Machine-learning estimates (not first-principles results):

BaSnTeIF in P4/nmm, tellurium vacancy (V$_{\mathrm{Te}}$) diffusion, ion charge: 2, path: the easiest by ML-HSE06 on a learned potential's paths => E$_{m}$ 0.77 eV